Estimates, from a fitted model

# ML-estimated forbidden gap [eV]; ML-estimated thermal conductivity κ [W/(cm K)]; ML-estimated melting point [K]; ML-estimated incompressibility [GPa]; ML-estimated atomic volume Ω [Å³]
Cs2CdSi3Se8 2.83 0.0057 974 18.4 30.5
Fe1.945Nb0.0066Sb0.0263O3 2.19 0.094 1733 207 10.20
Nd7Se6Cl9 2.63 0.0131 1468 62 24.7
Sc2Te2.5Se0.5 0.65 0.0165 1651 43.3 28.1
Li0.6Na0.4AsSe2 1.49 0.0089 694 24.2 23.5
Ga0.6Al1.4O3 7.17 0.105 2046 219 9.09
CuGa0.1Al0.9O2 3.36 0.062 1825 190 10.30
Si0.97Ge0.03O2 8.39 0.051 1457 42.2 12.90
Sr3Sn(YSe4)2 2.02 0.0072 1453 44.3 27.4
Ti2Fe2As2H3O13 2.24 0.0265 1150 92 11.04
Ca9V4Cu3Ir3O28 1.36 0.0235 1566 104 12.45
Rb0.2Cs0.8I (Fm-3m, no. 225) 5.78 0.0078 861 12.1 49.1
InAgHg2Se4 0.43 0.0087 1051 47.7 27.8
Nb2P2BaO9 3.34 0.0212 1472 58 14.22
YAgS2 2.59 0.0117 1456 61 22.6
Mn2AlCuSe4 2.79 0.0208 1388 60 23.4
SrSnHgO4 3.00 0.0204 1545 121 14.41
Sm0.94Nd0.06ScO3 5.54 0.0251 2379 176 12.78
Cd3AsI3 2.11 0.0064 899 21.6 35.2
NaMgP 1.88 0.0454 1365 42.5 21.4
Hg3SbBiO3 1.58 0.0095 776 40.8 20.3
K3Na4B7O14 5.70 0.0196 1179 42.7 12.25
Br2Co0.7Cu0.3 2.36 0.0188 653 14.5 25.8
AlTl0.92Rb0.08O2 3.67 0.0225 1388 65 15.77